Estimates, from a fitted model

# ML-estimated band gap [eV]
Ag$_{0.7}$Cu$_{0.3}$I = 2.87
Li$_2$Ga$_{1.9}$In$_{0.1}$GeS$_6$ = 3.60
Ba$_{0.94}$Eu$_{0.06}$Er$_2$Se$_4$ = 2.18
Sn$_2$SbS$_{1.9}$Se$_{0.1}$H$_3$ = 1.59
NdLaO3 = 5.06
LaNO$_4$ = 4.72
InAs$_{0.81}$Sb$_{0.19}$ = 0.22
NaSi$_2$InS$_{0.3}$O$_{5.7}$ = 4.75
SmGaO$_3$ = 4.94
Nd$_{1.34}$Ti$_{0.66}$Se$_{2.28}$N$_{0.66}$ = 0.81
Pr$_{1.5}$Eu$_{0.5}$Si$_2$O$_7$ = 3.36
AgAlGeS4 = 3.08
Eu$_{0.05}$Ca$_{0.95}$Cl$_2$O$_4$ = 3.35
SmV$_{0.97}$P$_{0.03}$O$_4$ = 3.67
Ba$_{0.375}$Ca$_{0.125}$TaO$_3$ = 3.84
K8Sn2Mo2PbO16 = 2.95